Estimates, from a fitted model

For each compound: ML-estimated band gap energy [eV]; ML-estimated Debye temperature [K]
Ca<sub>0.9</sub>Ba<sub>0.1</sub>B<sub>2</sub>S<sub>4</sub> [Cccm, No. 66], 3.71 352
Yb<sub>2</sub>SiTeO<sub>4</sub>, 2.44 313
In<sub>1.5</sub>Cu<sub>0.1</sub>Se<sub>2.9</sub> [P1, No. 1], 1.37 179
BaLaCuSe<sub>3</sub>, 2.09 214
Li4Sn(PbI4)3, 1.87 123
Ca<sub>0.36</sub>Mn<sub>0.64</sub>GeN<sub>2</sub> [Pna2<sub>1</sub>, No. 33], 2.50 511
GaAs<sub>2</sub>BrO<sub>6</sub>, 4.10 350
Cs<sub>0.5</sub>K<sub>0.5</sub>HCO<sub>3</sub>, 6.40 253
Mo<sub>0.97</sub>Nb<sub>0.03</sub>S<sub>2</sub>, 1.84 311
LaH<sub>0.828</sub>F<sub>0.092</sub>Cl<sub>2</sub>, 5.67 251
Cu<sub>2</sub>Zn<sub>0.8</sub>Cd<sub>0.2</sub>SnS<sub>4</sub>, 1.47 299
Cs<sub>2</sub>AgBiBr<sub>5.58</sub>I<sub>0.42</sub>, 2.20 135
Cs5WNO4, 2.46 140
CsLiS, 3.73 225
MgHg<sub>3</sub>(SeCl<sub>2</sub>)<sub>2</sub>, 2.37 145
Bi<sub>3</sub>Te<sub>4</sub>Br<sub>5</sub>O<sub>10</sub>, 2.69 182
MgHg2SrTe4 [I-4], 1.04 149
Al<sub>7</sub>S<sub>10</sub> [R32, No. 155], 3.93 477
Pr0.6Er0.4In3S6, 1.32 269
Ba2MnAg1.86Te0.8Se1.2O2 [I4/mmm], 1.15 200
RbBiTe<sub>2</sub>, 0.58 157
In<sub>8</sub>S<sub>0.8</sub>Te<sub>14.2</sub>, 0.98 157
BaCd0.96Hg0.04GeSe4, 2.55 185
HoCo0.22Cr0.78O3 [Pnma], 2.77 498